Estimates from a network trained on simulations for materials that may not exist

crystal; space group; theory; shear modulus [GPa]
Ga1 Nb1 S5 W1; Fm-3m, #225; ML-r2SCAN+rVV10; 36
Nb8As5N5; P-1; ML-r²SCAN; 94
Ge1 Li1 Pt3 Si1; Amm2, #38; ML-r²SCAN; 54
Co3 Cu1 Dy3; Cmcm, #63; ML-r²SCAN; 29
In12 Ir3 Pd8 Rh1 Y12; I4mm, #107; ML-r²SCAN; 36
In1 Pt1 Te1; Pbca, #61; ML-r2SCAN+rVV10; 47
Al4 Ba1 Mn1 S8; R3m, #160; ML-r²SCAN; 27
Ba3 O7 Ti2; I4/mmm, #139; ML-r2SCAN+rVV10; 73
Cd2 Na2 Sr1; I4/mmm, #139; ML-PBEsol; 8
sodium orthotantalate (Na3TaO4); Fm-3m, #225; ML-r²SCAN; 50
Ag8 Bi7 Cr1 F32; C2/m, #12; ML-r²SCAN; 17
Ba2 Bi1 Ca1 Sb1; P-1, #2; ML-r2SCAN+rVV10; 12
BaSr7Al12O24Se2; R3m; ML-r²SCAN; 39
Co4 Rh1; I4/m, #87; ML-r²SCAN; 95
Nb12 Sb1 Sn3; Pmmm, #47; ML-r²SCAN; 44
As3 Li1 Sn2; P43212, #96; ML-r²SCAN; 20